Estimates for ideal, clean interfaces

compound	method	remark	work of separation W_sep [J/m2]
La(111)/zinc blende-structured SiC(110) interface	ML-predicted r2SCAN+rVV10	this method failed its lab check	2.95
HfS3(001)/SiO2(100) (I-42d)	ML-predicted r2SCAN+rVV10	-	0.69
I4/mmm TaNi2(001) on Im-3m Na(100)	ML-predicted r2SCAN+rVV10	-	1.82
bcc W(100)/Ba2PbO4(110)	ML-predicted r2SCAN+rVV10	this method failed a lab check: work of separation	4.08
HoMg(110)/NaF(100)	ML-predicted r2SCAN+rVV10	this method failed a lab check: work of separation	0.53
Gd2BiO2(103)/Ni3S2(01-12)	ML-predicted r2SCAN+rVV10	-	1.74
Cmcm Nb2B3(010) on Pm-3m LaZn(110)	ML-predicted r2SCAN+rVV10	-	3.14
TaS2(0001)/NiAl(110)	ML-predicted r2SCAN+rVV10	-	1.35
Ag(100)/MgB4(100)	ML-predicted r2SCAN+rVV10	this method failed a lab check: work of separation	1.28
Hf(0001)/ZnGeAs2(101)	ML-predicted r2SCAN+rVV10	this method failed a lab check: work of separation	2.64
Co2MnSi(110)/BaSrTi2O6(100) [perovskite (110)]	ML-predicted r2SCAN+rVV10	this method failed a lab check: work of separation	1.32
Pb(111)/N-terminated Ta2N(0001) interface	ML-predicted r2SCAN+rVV10	this method has passed no lab check, and failed one on pairs that react	0.85